RuC$_2$O$_2$F$_2$ (#2), (120) face, from the bulk band edges | ML-HSE06 | E$_{vac}$ − E$_{VBM}$: 7.38 eV